Estimated by a model fitted to DFT

Pm-3m HoTl(110) on P42/mnm RuO2(110) was studied in ML-predicted r2SCAN+rVV10, where its work of separation per unit area equals 3.99 J m⁻².
Within ML-predicted r2SCAN+rVV10, MgCl2 (0001) (P-3m1) covered by ScAl3 (111) (Pm-3m) (remark: this method failed a lab check: work of separation) is found to have a work of separation per unit area of 0.2 J m⁻².
Within ML-predicted r2SCAN+rVV10, BaAg5 (0001) (P6/mmm) covered by Zr3AlN (001) (Cmcm) is found to have a work of separation per unit area of 2.24 J m⁻².
CuAlSe2 (101) (I-42d) covered by SiTe2 (10-10) (P-3m1) was studied in ML-predicted r2SCAN+rVV10 (remark: this method failed a lab check: work of separation), where its work of separation per unit area equals 0.38 J m⁻².